{"formula": "BiGeSbO5", "sg": "Cc", "xc": "ML-r2SCAN+rVV10", "hole effective mass [m_e]": 2.54}
{"formula": "Sn(101)–1L-ZrNCl interface", "xc": "ML-r2SCAN+rVV10 with HSE06 band edges", "remark": "this method failed a lab check", "φ_Bn [eV]": 0.18}